# Machine-learning estimates for possibly hypothetical materials (not first-principles results)

compound  space group  theory  estimated bandgap [eV]
tetragonal Hf2Sc5Pa3V10O40  I-4  ML-HSE06  2.1
cubic Ag3AsS4  P-43m  ML-HSE06  1.0
CdSeS3  P31  ML-HSE06  2.5
hexagonal Al2Zn3Ga4P6  P6_3/mmc  an ML model of an optimally tuned hybrid  0.6
Li4Ta3TeO12  P1  ML-HSE06  1.2
triclinic C28H24Cd2N6O12  P-1  ML-HSE06  4.1
CaAcPuO6  P-31c  ML-HSE06  3.3
monoclinic Ba2UNpS6  P2_1/c  ML-HSE06  1.5